Properties predicted by machine learning for possibly hypothetical materials (not first-principles results):

ML-r2SCAN+rVV10 run on WGeSe2S2 (P-3m1) finished: estimated least direct gap slope with log volume = 0.08 eV
ML-r2SCAN+U run on FeAgAsO4 (Pnma) finished: estimated least direct gap slope with log volume = 0.69 eV
ML-DFT (r2SCAN) run on BiSiF7 (P21) finished: estimated least direct gap slope with log volume = -1.20 eV
ML-DFT (r2SCAN) run on In6Ra8O17 (C2/m) finished: estimated least direct gap slope with log volume = -2.46 eV
ML-DFT (r2SCAN) run on K3Y2ScS6 (C2) finished: estimated least direct gap slope with log volume = 1.39 eV
ML-r2SCAN+U run on Sc4MgCaO8 (R3m) finished: estimated least direct gap slope with log volume = -1.34 eV
ML-DFT (r2SCAN) run on W7MnSr23NaN32 (Cm) finished: estimated least direct gap slope with log volume = -0.93 eV
ML-DFT (r2SCAN) run on Cr2Sr2OTe2F2 (I4/mmm) finished: estimated least direct gap slope with log volume = 1.44 eV
ML-DFT (r2SCAN) run on ZrH2Te (R3m) finished: estimated least direct gap slope with log volume = 0.05 eV
ML-r2SCAN+rVV10 run on CdTl2Cl4 (I4/mmm) finished: estimated least direct gap slope with log volume = 1.27 eV
ML-r2SCAN+rVV10 run on Tl2AsCl3F2 (P-1) finished: estimated least direct gap slope with log volume = 1.84 eV
ML-DFT (r2SCAN) run on HoD3-type YH3 finished: estimated least direct gap slope with log volume = 2.06 eV
ML-DFT (r2SCAN) run on Mg2Ba2B2TeO10 (Cmce) finished: estimated least direct gap slope with log volume = -4.85 eV
ML-r2SCAN+rVV10 run on C26H46Ir2 (P-1) finished: estimated least direct gap slope with log volume = 0.01 eV
ML-DFT (r2SCAN) run on In5La3O12 (Ia-3d) finished: estimated least direct gap slope with log volume = -3.15 eV
ML-DFT (r2SCAN) run on Sn2CrLa6Te14 (R3) finished: estimated least direct gap slope with log volume = 0.94 eV
ML-DFT (r2SCAN) run on LaSF (P63/mmc) finished: estimated least direct gap slope with log volume = 0.17 eV
ML-DFT (r2SCAN) run on Mo2CrLiO8 (P-1) finished: estimated least direct gap slope with log volume = 1.57 eV
ML-r2SCAN+U run on CrFe3F7 (Pbam) finished: estimated least direct gap slope with log volume = 0.10 eV
ML-r2SCAN+rVV10 run on C6H7ClINO4 (R-3m) finished: estimated least direct gap slope with log volume = 0.61 eV
ML-DFT (r2SCAN) run on Sn4SF6 (P42/nmc) finished: estimated least direct gap slope with log volume = 2.64 eV
ML-DFT (r2SCAN) run on SrCa2Te3Pd3O18 (P21/c) finished: estimated least direct gap slope with log volume = -2.09 eV
ML-DFT (r2SCAN) run on ZnCa2SbP (P21/m) finished: estimated least direct gap slope with log volume = 1.48 eV
ML-DFT (r2SCAN) run on Y3Al6V3Cr2PdO20 (P-1) finished: estimated least direct gap slope with log volume = 0.24 eV
ML-r2SCAN+rVV10 run on Al6ZnSiP8 (P3m1) finished: estimated least direct gap slope with log volume = 1.25 eV
ML-DFT (r2SCAN) run on Ta2Cd2Se2O11 (P-1) finished: estimated least direct gap slope with log volume = -1.01 eV
ML-r2SCAN+rVV10 run on Mg6Se5 (C2/m) finished: estimated least direct gap slope with log volume = -1.72 eV
ML-DFT (r2SCAN) run on Na3ScAl2O6 (P21/c) finished: estimated least direct gap slope with log volume = -6.47 eV
ML-r2SCAN+rVV10 run on CaK2Cl4 (I4/mmm) finished: estimated least direct gap slope with log volume = -2.92 eV
ML-r2SCAN+U run on Li3Fe9Mo8Cl18O28 (P-1) finished: estimated least direct gap slope with log volume = 0.51 eV
ML-DFT (r2SCAN) run on GaBe3Sc2C3N9 (P212121) finished: estimated least direct gap slope with log volume = -0.86 eV